Estimates for ideal, clean interfaces

When Pm-3n Nb3Te(110) on R-3m KBiS2(10-14) is calculated with estimated r2SCAN+rVV10 (remark: this method failed a lab check: work of separation), the work of separation is 2.68 J/m². We ran estimated r2SCAN+rVV10 on a WTe2(001)/CdCl2(0001) stack (remark: this method failed a lab check: work of separation) and found that its work of separation is 0.21 J/m². We ran estimated r2SCAN+rVV10 on a HoTl(100)/ZnGa2O4(100) stack (remark: this method failed a lab check: work of separation) and found that its work of separation is 4.22 J/m². We ran estimated r2SCAN+rVV10 on an Ac(111)/PtTe2(0001) stack and found that its work of separation is 1.98 J/m². When an AuZn(111)/BaO(100) stack is calculated with estimated r2SCAN+rVV10 (remark: this method failed a lab check: work of separation), the work of separation is 1.13 J/m². When a NdCd(110)/Pd4Se(100) stack is calculated with estimated r2SCAN+rVV10, the work of separation is 3.58 J/m². We ran estimated r2SCAN+rVV10 on a PbI2(0001)/As2SO6(001) stack and found that its work of separation is 0.16 J/m². We ran estimated r2SCAN+rVV10 on a Hf(0001)/Ta(110) stack and found that its work of separation is 4.32 J/m². We ran estimated r2SCAN+rVV10 on a Li2PdO2(001)/PbI2(0001) stack and found that its work of separation is 0.21 J/m². When a Mg(0001)/Zr3Te(110) stack is calculated with estimated r2SCAN+rVV10, the work of separation is 2.44 J/m². When a ZrW2(110)/MgSe2(110) stack is calculated with estimated r2SCAN+rVV10 (remark: this method failed a lab check: work of separation), the work of separation is 3.48 J/m². We ran estimated r2SCAN+rVV10 on a Pd(110)/SrHfO3(001) stack (remark: this method failed a lab check: work of separation) and found that its work of separation is 1.67 J/m². We ran estimated r2SCAN+rVV10 on Cmc21 MoP2(010) on P4/mmm CuAu(101) and found that its work of separation is 1.78 J/m². We ran estimated r2SCAN+rVV10 on Fm-3m K2PtCl6(110) on R-3m NaYS2(0001) and found that its work of separation is 0.35 J/m². We ran estimated r2SCAN+rVV10 on P6/mmm YSi2(10-11) on Fm-3m Al(111) and found that its work of separation is 1.42 J/m². When a Pb(100)/BeSe(100) stack is calculated with estimated r2SCAN+rVV10 (remark: this method failed a lab check: work of separation), the work of separation is 0.56 J/m².